| Crystal | Space group | System | Functional | Remark | Result |
|---|---|---|---|---|---|
| β-Al0.5In0.25Ga1.25O3/β-Al1.25In0.5Ga0.25O3 on β-Ga2O3(001) | - | - | an ML model of a dielectric-dependent hybrid + SOC | this method failed a lab check | VBO (β-Al₀.₅In₀.₂₅Ga₁.₂₅O₃ − β-Al₁.₂₅In₀.₅Ga₀.₂₅O₃) 0.18 eV |
| Cu₃In₈Ga (110) | P422 | - | ML-DFT (PBEsol) | - | surface energy per unit area 0.66 J/m2 |
| amorphous 25.8Ga₂O₃-44SnO₂-30.2ZnO (mol%) | - | - | ML-r2SCAN+rVV10 | a learned potential made the glass | density ρ 5.92 g/cc |
| AgCu3Al4Se8 | P1 | - | ML-DFT (r2SCAN) | - | clamped-ion permittivity ε∞ computed with the r2SCAN functional 6.77 |
| MgHfN₂ | I4₁/amd | nitrogen-site silicon | ML-r2SCAN with HSE06 band edges | further charges may be stable | (+/0) level relative to the valence band maximum 1.23 eV |
| two-layer Hf₃Se₂ | - | - | ML-r2SCAN+rVV10 | this method failed a lab check | separation work 0.502 J/m2 |
| NbIr(101) deposited on CaAgP(10-10) | - | - | ML-r2SCAN+rVV10 | this method failed a lab check | interface separation energy 2.87 J/m2 |
| I4/mmm In(101) on F-43m ZnSe(100) | - | - | ML-r2SCAN+rVV10 | this method failed a lab check | interface separation energy 0.72 J/m2 |
| S₂Ge₃O₈ | P4₃32 | neutral vacancy on the sulfur sublattice, S-rich regime | ML-DFT (r2SCAN) | - | defect formation enthalpy ΔHf 1.71 eV |
| ZnGa₂SiAs₄ | I-4 | temperature: 300 | ML-r2SCAN+rVV10 | - | isotopically pure average lattice thermal conductivity at room temperature (r2SCAN, BTE) 26.5 W m⁻¹ K⁻¹ |
| MgCaO₂ | P-1 | - | ML-r2SCAN+U | - | me* 0.45 m0 |
| CaCrAs | P4/nmm | - | ML-DFT (r2SCAN) | - | bulk modulus 61 GPa |
| AuAl (20-21) | P6₃/mmc | - | ML-DFT (r2SCAN) | - | electron work function 4.52 eV |
| Li3Ag3Sn2 | R3m | - | ML-DFT (r2SCAN) | - | predicted Eg 0.00 eV |
| amorphous 41SnO₂-36GeO₂-23WO₃ (mol%) | - | - | ML-DFT (r2SCAN) | a learned potential made the glass | ε(0) 10.2 |
| LiAg₂P₃S₉ | C2/m | phosphorus-site selenium | an ML model of the study of a defect (r2SCAN+rVV10, against HSE06's band edges) | further charges may be stable | ΔHf of the defect at EF = E_VBM + Eg/2 in its most favorable growth limit 1.54 eV |
| ordered Cs₀.₈₇₅Na₀.₁₂₅I₂Cl₅ | I-4 | - | ML-r2SCAN+rVV10 | - | isotopically pure average lattice thermal conductivity at room temperature (r2SCAN, BTE) 0.273 W m⁻¹ K⁻¹ |
| amorphous 60GeO₂-21TiO₂-19PbO (mol%) | - | - | ML-r2SCAN+rVV10 | a learned potential made the glass | density ρ 4.88 g/cc |
| ordered MgTe₀.₅Se₀.₅ | I-42d | selenium-site oxygen | ML-r2SCAN with HSE06 band edges | further charges may be stable | (0/-) level relative to the valence band maximum 3.11 eV |
| FrLi₅(BO₃)₂ | C2/c | - | ML-hybrid DFT (HSE06) | - | ion-clamped dielectric constant 2.63 |
| ordered Mg₀.₈Zn₀.₂O | I4/m | - | ML-r2SCAN+rVV10 | - | me* 0.36 m0 |
| a-Si₁₉S₈₁ | - | - | an ML model of a learned potential | - | density ρ 1.80 g/cc |
| Cu₃PSe₄(010)/NaCl(100) interface | - | - | ML-r2SCAN+rVV10 with HSE06 band edges | - | VBO (Cu₃PSe₄ − NaCl) 2.67 eV |
| Pmmn TaNi3(100) on R-3m Bi2Te3(0001) | - | - | ML-r2SCAN+rVV10 with HSE06 band edges | this method failed a lab check | n-type Schottky barrier -0.67 eV |